Estimated by a model fitted to DFT

According to surrogate r2SCAN+rVV10, a film of TiAl(001) on Ag3PO4(100) (remark: this method failed a lab check: work of separation) has a work of interfacial separation of 4.18 J/m2.
According to surrogate r2SCAN+rVV10, Si-terminated Ti3SiC2(0001) covered by CuAu(101) (remark: this method has passed no lab check, and failed one on pairs that react) has a work of separation (WoS) of 2.54 J/m2.
According to surrogate r2SCAN+rVV10, a film of Hf5Ge3(10-10) on NbPd3(001) has a work of interfacial separation of 4.6 J/m2.
According to surrogate r2SCAN+rVV10, CuZn(110) on SrMoO4(001) (scheelite structure) (remark: this method failed a lab check: a work of adhesion's change between two substrates) has a work of separation (WoS) of 0.47 J/m2.
At the surrogate r2SCAN+rVV10 level, a film of SrSn2As2(0001) on V6Si5(011) shows a work of interfacial separation of 1.29 J/m2.
According to surrogate r2SCAN+rVV10, MoB2(10−14) covered by Pt(001) (remark: this method has passed no lab check, and failed one on pairs that react) has a work of separation (WoS) of 4.39 J/m2.
According to surrogate r2SCAN+rVV10, a film of Ni3Se2(01-12) on TiO2(110) (P42/mnm) (remark: this method failed a lab check: work of separation) has a work of interfacial separation of 0.32 J/m2.
According to surrogate r2SCAN+rVV10, a film of hexagonal BN(0001) on RuAl2(111) has a work of interfacial separation of 0.37 J/m2.
According to surrogate r2SCAN+rVV10, a film of Bi2O2Se(101) on Bi2O2S(110) has a work of interfacial separation of 1.26 J/m2.
According to surrogate r2SCAN+rVV10, a film of CoGa3(111) on cubic C(111) (remark: this method failed a lab check: work of separation) has a work of interfacial separation of 3.72 J/m2.
According to surrogate r2SCAN+rVV10, Fm-3m ScSe(100) on I4/mmm SrO2(001) (remark: this method failed a lab check: work of separation) has a work of interfacial separation of 2.11 J/m2.
According to surrogate r2SCAN+rVV10, a film of SrTl(100) on Ba2BiSbO6(01-12) (remark: this method failed a lab check: work of separation) has a work of interfacial separation of 0.73 J/m2.
At the surrogate r2SCAN+rVV10 level, F-43m GaN(110) on Pna21 CdP2(100) shows a work of interfacial separation of 0.76 J/m2.
At the surrogate r2SCAN+rVV10 level, a film of TmAu(100) on Hf2S(0001) shows a work of interfacial separation of 3.54 J/m2.
According to surrogate r2SCAN+rVV10, a film of CaMg2Sb2(0001) on HoN(100) has a work of interfacial separation of 0.88 J/m2.
According to surrogate r2SCAN+rVV10, a film of LaRu2(111) on SrZn2As2(0001) (remark: this method failed a lab check: work of separation) has a work of interfacial separation of 1.83 J/m2.